Output of a DFT surrogate for known or invented materials (not first-principles results):

fcc Pd, dilute Zn impurity / ML-r2SCAN meta-GGA / dissolution energy from the elemental solute -1.49 eV